Learned estimates of DFT results for known or invented materials (not first-principles results)

Compound & Symmetry & System & Method & Remark & Result \\
\hline
Bi₂Se₃O₁₀(111̄) grown on trigonal GeO₂(101̄1) & - & - & ML-r²SCAN+rVV10 with HSE06 band edges & - & barrier height for holes going from Bi₂Se₃O₁₀ to GeO₂ 1.27 eV \\
YBe[BO₃(OH)](OH) & P2₁ & - & ML-r²SCAN+rVV10 & - & m_h 3.4 m0 \\
Ba₃Zr₂Np₂ScO₁₃ & R3 & - & ML-r²SCANh & - & optical permittivity ε_opt 4.45 \\
Cs₄Mg₃H₁₀ & Cmce & Tb-for-Mg substitution & ML-hybrid DFT (HSE06) & further charges may be stable; 4f levels left out & (0/-) acceptor level above the valence band 4.16 eV \\
Sr3WN4 & Pmn21 & Nb on W's site & ML-r²SCAN with HSE06 band edges & further charges may be stable & (0/-) acceptor level above the valence band 0.85 eV \\
AgSbO3/PbSnO3 on La0.5Bi0.5ScO3(001) & - & - & an ML model of a dielectric-dependent hybrid + SOC & this method failed a lab check & barrier height for holes going from AgSbO₃ to PbSnO₃ 0.10 eV \\
Ca8Zr3Ta4O24 & I4/mmm & - & ML-DFT (r2SCAN) & - & estimated energy band gap 3.29 eV \\
LaScO₃/SrHfO₃ heterojunction, strained to BaSn₀.₂₅Ti₀.₇₅O₃ (001) & - & - & an ML model of a dielectric-dependent hybrid + SOC & this method failed a lab check & barrier height for electrons going from LaScO₃ to SrHfO₃ -0.33 eV \\
La₃Si₂(310) slab & P4/mbm & - & ML-DFT (r2SCAN) & - & γ_surf 0.98 J m⁻² \\
LaU₂N₄ & Pnma & - & ML-DFT (r2SCAN) & - & estimated energy band gap 0.00 eV \\
LuSc₃O₆ & P2₁/m & temperature: 300 & ML-DFT (r2SCAN) & - & isotopically pure average lattice thermal conductivity at 300 K (r2SCAN, BTE) 5.9 W/m·K \\
non-crystalline S₄₈Se₃₅Ga₁₇ & - & - & ML-r²SCAN+D3 & a learned potential made the glass & estimated electronic band gap ignoring tail states 1.35 eV \\
ZrMnPb₂F₁₀ & R3 & - & ML-r²SCAN+U, with HSE06's ε∞ & - & low-frequency dielectric constant 17.6 \\
LaPr₇Te₂O₁₀ & P1̄ & native Te interstitial & ML-hybrid DFT (HSE06) & further charges may be stable; 4f levels left out & (+/0) donor level above the valence band 0.65 eV \\
RbInO₂(011̄2) slab & R3̄m & - & ML-r²SCAN+rVV10 & - & ionization potential 4.00 eV \\
BiZrRu₂ & Fm3̄m & - & ML-r²SCAN, quasi-harmonic to first order & - & mean linear thermal expansion coefficient at 300 K from r2SCAN 10.0 10⁻⁶/K \\